Estimates, from a fitted model

# ML-estimated static dielectric constant; ML-estimated formation enthalpy [eV/at.]
SmMgAlO4 | 14.8 -3.5
Sr2CoSi2S7 | 9.5 -1.4
Cr0.67Nb0.33S2 | 17.1 -1.0
SmZrTaO6 | 30.1 -3.6
SrPO3Br | 8.3 -2.8
SmScS3 | 21.4 -2.3
AlGaS3 | 8.7 -1.2
InTe0.8S0.2 | 24.5 -0.43
SrICl [Pnma, no. 62] | 9.1 -2.4
Ca2Zn2O2SeS | 10.8 -2.1
KNdV2O7 | 11.1 -2.8
AlOs3O3F9 | 8.9 -2.1
Fe1.98Si0.02O3 | 22.4 -1.7
Ca3In2(PS4)4 | 10.7 -0.9
Yb2Ti2S7 | 28.4 -1.8
NaH5C6SBr2O4 | 4.56 -0.56
Gd2CoO4 | 20.1 -3.0
NaGeBO4 | 6.3 -2.3
Ba2TbTa0.06Nb0.94Pr0.018O6.04 [I4/m, no. 87] | 39.4 -3.4
BAuO3 | 6.0 -1.3
Mn5Os4Br2O12 | 13.0 -1.4
RbLaNb2O7 | 62 -3.1
Sm0.04Ce0.96VO4 | 12.3 -3.2
NiBi2O4 | 19.8 -1.3
ErNbGeO6 | 18.6 -2.9
Gd2Ho3Ta3CuO16 | 21.2 -3.4
AlSbF6 | 8.9 -3.0
Dy1.98Yb0.02O3 | 12.3 -3.9
AsH7Ge3SN2O4 | 6.6 -0.80
LiNiF3 | 6.8 -2.6
TbNiB5O10 [P21/c, no. 14] | 8.3 -2.8
Ca2PF | 13.3 -2.4